These calculated values have been blurred a little, so none is exact.

Estimated metastable transition level above valence band (-2/-3) for the Ta–vacancy complex (Ta_Zr–V_Zr) in monoclinic ZrO2 (P2_1/c) (approximate r2SCAN): about 0.95 eV.
Entry for the Cl–La complex (Cl_O–La_Al) in alpha-Al2O3 (R-3c) (remark: Cl_O–La_Al(-1) has rearranged away from the named sites; the host may rearrange around Cl_O–La_Al(-1)): approximate r2SCAN metastable transition level above valence band (0/-1) = 6.48 eV.
When the F–Y complex (F_O–Y_Sn) in romarchite (SnO) (remark: F_O–Y_Sn(0) has rearranged away from the named sites) is treated with approximate r2SCAN, the metastable transition level above valence band (+1/0) is -0.01 eV.
The predicted metastable transition level above valence band (+2/+1) for C on O's site next to N on O's site in HfZrO4 (Pc, an ordered alloy) (remark: a level of C_O–N_O may be missing), using approximate HSE06, is 2.53 eV.
Checked the approximate PBE0 metastable transition level above valence band (+2/+1) for a Cl substitutional on O (Cl_O) in monoclinic ZrO2 (P2_1/c) and got about 1.04 eV.
The metastable transition level above valence band (0/-1) for the Ge–Y complex (Ge_Al–Y_Al) in wurtzite AlN (remark: the host may rearrange around Ge_Al–Y_Al(-1)), according to approximate r2SCAN, is about 3.96 eV.
[approximate r2SCAN] The metastable transition level above valence band (0/-1) for the As–Si complex (As_Si–Si_C) in 4H-SiC (remark: As_Si–Si_C can rearrange into a lower defect) is about 2.55 eV.
At the approximate HSE06 level, the metastable transition level above valence band (0/-1) for a Si substitutional on Al (Si_Al) in alpha-Al2O3 (R-3c) is about 6.6 eV.
In approximate r2SCAN, the metastable transition level above valence band (-1/-2) associated with the Li–vacancy complex (Li_Zn–V_Ga) in InGaZnO4 (P2/m, an ordered alloy) (remark: the host may rearrange around Li_Zn–v_Ga(-1); Li_Zn–v_Ga can rearrange into a lower defect) is 1.3 eV.
Within approximate HSE06, the metastable transition level above valence band (+2/+1) for the O–P complex (O_C–P_C) in 4H-SiC (P6_3mc) comes to 1.67 eV.
